Estimates, from a fitted model

For each compound: ML-estimated dielectric constant; ML-estimated Debye temperature [K]; ML-estimated volume per atom [Å³]
B6Pb4S13 20.3 230 19.68
CsBaBrCl2 8.0 160 36.2
R-3 LuBr3 6.6 140 33.0
Y2Lu2Ta2Ti2O15 24.5 450 12.08
Ba2Na2C3O9 7.9 320 13.85
La2Nb3N7 76 480 13.01
MnNbS4 19.0 280 19.47
SrGaO3 18.7 450 12.31